Estimated by a model fitted to DFT

Q: What does ML-predicted r2SCAN+rVV10 give for monoclinic As2Te3(001) deposited on rhombohedral SbI3(01-12)?
A: The ideal work of separation (W_sep) is 0.2 J/m^2.

Task: estimate the ML-predicted r2SCAN+rVV10 result for tetragonal TiAl(101) deposited on orthorhombic Y3Ge5(011).
Answer: ideal work of separation (W_sep) 2.5 J/m^2

Task: estimate the ML-predicted r2SCAN+rVV10 result for NaCl-type TbTe(100) deposited on cubic NbRuSb(100) (remark: this method failed a lab check: work of separation).
Answer: ideal work of separation (W_sep) 1.7 J/m^2

Task: estimate the ML-predicted r2SCAN+rVV10 result for monoclinic HfTe3(001) deposited on η′-Cu6Sn5(001).
Answer: ideal work of separation (W_sep) 0.8 J/m^2

Task: estimate the ML-predicted r2SCAN+rVV10 result for hexagonal Zr5Si3(10-10) deposited on orthorhombic Nb3B4(001).
Answer: ideal work of separation (W_sep) 4.2 J/m^2

Q: What does ML-predicted r2SCAN+rVV10 give for L10 MnPt(001) deposited on tetragonal RbN3(001) (remark: this method failed a lab check: work of separation)?
A: The ideal work of separation (W_sep) is 1.5 J/m^2.

Task: estimate the ML-predicted r2SCAN+rVV10 result for cubic CoGa(111) deposited on hexagonal Co(0001).
Answer: ideal work of separation (W_sep) 4 J/m^2

Q: What does ML-predicted r2SCAN+rVV10 give for cubic PtSn2(111) deposited on cubic ScAl3(110)?
A: The ideal work of separation (W_sep) is 2 J/m^2.

Q: What does ML-predicted r2SCAN+rVV10 give for In(101) in contact with MoB(112) (remark: this method has passed no lab check, and failed one on pairs that react)?
A: The separation work is 2.1 J/m^2.

Q: What does ML-predicted r2SCAN+rVV10 give for cubic Ir(111) deposited on orthorhombic TlI(010) (remark: this method failed a lab check: work of separation)?
A: The ideal work of separation (W_sep) is 1 J/m^2.

Q: What does ML-predicted r2SCAN+rVV10 give for fcc Cu(100) deposited on rhombohedral RbSmO2(0001) (remark: this method failed a lab check: work of separation)?
A: The ideal work of separation (W_sep) is 0.4 J/m^2.

Q: What does ML-predicted r2SCAN+rVV10 give for Fm-3m Au(100) on I222 Ag2BaSnSe4(001) (remark: this method failed a lab check: work of separation)?
A: The ideal work of separation (W_sep) is 0.9 J/m^2.

Task: estimate the ML-predicted r2SCAN+rVV10 result for tetragonal Ca4As2O(001) deposited on tetragonal PrOBr(001).
Answer: ideal work of separation (W_sep) 0.3 J/m^2

Q: What does ML-predicted r2SCAN+rVV10 give for Pnma Cr3C(010) on P63/mmc V2AlC(0001)?
A: The ideal work of separation (W_sep) is 6.2 J/m^2.

Task: estimate the ML-predicted r2SCAN+rVV10 result for hexagonal La(0001) deposited on hexagonal Tb(0001).
Answer: ideal work of separation (W_sep) 1.9 J/m^2

Q: What does ML-predicted r2SCAN+rVV10 give for cubic NbN(100) deposited on α-Ga(100)?
A: The ideal work of separation (W_sep) is 1.4 J/m^2.

Q: What does ML-predicted r2SCAN+rVV10 give for tetragonal Ni2B(101) deposited on cubic YP(100)?
A: The ideal work of separation (W_sep) is 2.5 J/m^2.

Q: What does ML-predicted r2SCAN+rVV10 give for orthorhombic Nb2C(100) deposited on trigonal SrZn2As2(10-11) (remark: this method failed a lab check: work of separation)?
A: The ideal work of separation (W_sep) is 1.8 J/m^2.

Task: estimate the ML-predicted r2SCAN+rVV10 result for MAX-phase Ti2GaN(0001) deposited on cubic LaMg2(111).
Answer: ideal work of separation (W_sep) 2.9 J/m^2

Q: What does ML-predicted r2SCAN+rVV10 give for rutile IrO2(100) deposited on orthorhombic SrSn(001)?
A: The ideal work of separation (W_sep) is 2.5 J/m^2.

Q: What does ML-predicted r2SCAN+rVV10 give for P63/mmc PtSn(10-10) on P4/nmm BiOF(001) (remark: this method failed a lab check: work of separation)?
A: The ideal work of separation (W_sep) is 0.4 J/m^2.

Task: estimate the ML-predicted r2SCAN+rVV10 result for fcc Cu(111) deposited on monoclinic Pd5B2(100).
Answer: ideal work of separation (W_sep) 3.1 J/m^2

Task: estimate the ML-predicted r2SCAN+rVV10 result for α-Ta(111) deposited on hcp Er(0001).
Answer: ideal work of separation (W_sep) 3.4 J/m^2

Task: estimate the ML-predicted r2SCAN+rVV10 result for hexagonal MnAs(10-10) deposited on cubic Si(110) (remark: this method failed a lab check: work of separation).
Answer: ideal work of separation (W_sep) 2.3 J/m^2